Machine-learning estimates, not calculations

compound	theory	remark	interfacial work of separation [J/m^2]
I-4 zinc aluminum telluride (100)/P6_3/mmc InGaO3(11-20)	ML-r2SCAN+rVV10	-	0.65
Pm-3m YPd3(111)/P-62m Pd2Ge(11-21)	ML-r2SCAN+rVV10	-	2.99
Pm-3m Sc3InN(100)/P4_2/nmc zirconia(001)	ML-r2SCAN+rVV10	this method failed a lab check: work of separation	2.04
Fd-3m LaPt2(110)/P6/mmm yttrium disilicide (10-11)	ML-r2SCAN+rVV10	-	2.76
I4_1/amd yttrium disilicide (103)/Fd-3m YPt2(100)	ML-r2SCAN+rVV10	-	2.94
R-3m PtCoO2(11-20) on I4/mmm Ba2HfS4(110)	ML-r2SCAN+rVV10	this method failed a lab check: work of separation	1.45
P4/mmm NbRu(101)/Fdd2 Sr3As4(010)	ML-r2SCAN+rVV10	this method failed a lab check: work of separation	2.22
I4/mmm tungsten disilicide (101)/I4_1/amd dimolybdenum nitride (001)	ML-r2SCAN+rVV10	-	3.23
I4/mcm CuAl2(211) on Im-3m Li(100)	ML-r2SCAN+rVV10	-	1.76
Sb(0001) on W-ended WC(0001) (tungsten carbide structure)	ML-r2SCAN+rVV10	this method has passed no lab check, and failed one on pairs that react	1.91
Im-3m iron(100)/R-3m bismuth(01-15)	ML-r2SCAN+rVV10	-	1.96
Pnma SrNbO3(100)/Pm-3m potassium magnesium hydride (110)	ML-r2SCAN+rVV10	this method failed a lab check: work of separation	2.21
Fm-3m copper(111)/I4/m Ti5Te4(110)	ML-r2SCAN+rVV10	-	1.48
I4/mmm hafnium dihydride (101)/I4_1/amd molybdenum monoboride (001)	ML-r2SCAN+rVV10	-	3.46
sodium(110)–S-terminated Ti2SC(0001) interface	ML-r2SCAN+rVV10	this method has passed no lab check, and failed one on pairs that react	1.7
Im-3m vanadium(111)/Ibam silicon disulfide (100)	ML-r2SCAN+rVV10	this method failed a lab check: work of separation	2.86
Pnma calcium orthogermanate (010)/Fd-3m cobalt chromite (111)	ML-r2SCAN+rVV10	-	1.87
Ibam silicon diselenide (010)/I-42d silver aluminum selenide (101)	ML-r2SCAN+rVV10	-	0.33
I4/m digallium pentatelluride (121)/P-6m2 gallium selenide (0001)	ML-r2SCAN+rVV10	-	0.23
Pm-3m scandium trialuminide (100)/I4/mmm zirconium dihydride (101)	ML-r2SCAN+rVV10	-	2.29
Cmcm Ca3VN3(010) on F-43m ZnTe(111)A	ML-r2SCAN+rVV10	-	0.85
P-3m1 BaMg2As2(0001) on Fd-3m Ge(111)	ML-r2SCAN+rVV10	-	1.11
Fm-3m ScB12(110) on Pm-3m PrHg(110)	ML-r2SCAN+rVV10	-	3.04
I4/mcm ditungsten boride (101)/P6_3mc cadmium selenide (10-10)	ML-r2SCAN+rVV10	this method failed a lab check: work of separation	1.79